All values below are estimates from a machine-learned model of what the named method would give, not calculations or measurements. Some random noise has been added.

Modelling a vacancy left by a missing Mo atom in bulk 2H-MoS2 after capturing Cl at an interstitial site with ML-predicted HSE06, one finds that the defect binding energy (pair and separate parts all uncharged, positive means bound) is 1.62 eV.
For a pair of adjacent defects in silicon comprising C at an interstitial site and the Ba-on-Si substitution (remark: all defects neutral), the ML-predicted HSE06 pair binding energy is 1.40 eV.
Our ML-predicted r2SCAN estimate of the work of separation for a layer of Cr(110) on a substrate of rock salt-type TaN(110) with 9.8e14 H atoms per square centimetre sandwiched between them (remark: not checked against measurements) is 3.02 J/m².
The ML-predicted r2SCAN relaxed work of separation (cost per unit area of detaching the film, with the impurity on the more favourable face) for the Au(001)/TiSi(110) (FeB structure) interface with O at an areal density of 7.2 nm^-2 (remark: not checked against measurements) is 1.31 J/m².
Modelling a complex of the Pt-on-Zr substitution and Ni on the Si sublattice at nearest-neighbour separation in zircon, ZrSiO4 with ML-predicted HSE06, one finds that the pairing energy (isolated neutral defects minus neutral pair, positive if bound) is 1.0 eV.
ML-predicted r2SCAN | an interface holding Cl at a dose of 5.6e14 cm^-2 between Au(111) and Ni2Si(210) (Co2Si structure) (remark: not checked against measurements) | work of separation (relaxed, with the impurity staying on whichever surface gives the lower energy) | about 0.0 J/m²
The ML-predicted r2SCAN functional places the dopant segregation energy (best interface site relative to the semiconductor interior, negative if the interface is preferred) for one Co atom in an interstitial position at the Ge(110) face beneath a layer of Mo (remark: an idealized interface) at -2.53 eV.
If ML-predicted r2SCAN+rVV10 is used for In(101) in contact with rhombohedral MoB2-type MoB2(10-14) across an interface containing 7.5 atoms/nm² of F (remark: this method has passed no lab check, and failed one on pairs that react), the resulting relaxed separation work is 1.6 J/m².
According to ML-predicted r2SCAN, the work of separation (relaxed separated slabs minus the joined interface, per unit area, with the impurity on its preferred side) for a layer of Au(111) on a substrate of rhombohedral trifluoride-type AlF3(01-12) with a sheet density of 4.2e14 N atoms per cm² sandwiched between them (remark: not checked against measurements) equals 0.27 J/m².
The ML-predicted r2SCAN value of the relaxed film-substrate work of separation for Cd(0001) on Al2O3(100) (β-gallia structure) with 0.85 ML of C where the two meet (remark: not checked against measurements) is 0.1 J/m2.
We consider WS2 (P63/mmc) containing the Si_W substitutional defect and one Pd atom in an interstitial position as nearest neighbours, for which the ML-predicted HSE06 pair stabilization energy (energy saved by combining two neutral defects into a neutral complex) is 1.23 eV.
For the minimum segregation energy (interface minus semiconductor interior, at the most favourable site) for the vanadium interstitial at the Si(110) face beneath a layer of W (remark: an idealized interface), the ML-predicted r2SCAN value is about -2.1 eV.
Next is a pair of adjacent defects in monolayer MoS2 comprising one S atom adsorbed on the sheet and P substituting for Mo, where ML-predicted HSE06 puts the pair binding energy (neutral charge states, negative if unbound) at about 0.8 eV.
The ML-predicted HSE06 data give the trapping energy (energy released when the neutral cluster binds one more neutral interstitial) for the Bi3V complex in Si (Fd-3m) after capturing an interstitial Zr atom as about 1.4 eV.
With ML-predicted r2SCAN+rVV10, the relaxed separation work for an overlayer of Ag(111) on B-ended HfB2(0001) (aluminium diboride structure) with 2/3 ML of H at the buried interface (remark: this method has passed no lab check, and failed one on pairs that react) is 1.29 J/m2.
ML-predicted HSE06 | the N-on-Si substitution with an interstitial Cr atom as its nearest neighbour in silicon | association energy (energy released on pairing, with all species neutral) | about 1.9 eV
Within the ML-predicted r2SCAN approximation, the interface segregation energy for the B-on-Ge substitution placed at the ZrSi (FeB type)-on-Ge(001) interface (remark: an idealized interface) takes the value -0.6 eV.
